Surrogate-model predictions for known or invented materials.

We ran ML-r2SCAN+rVV10 on a film of cubic Nb3Au(110) on orthorhombic YAlO3(001) (remark: this method failed a lab check) and found that its work of separation is 2.54 J/m².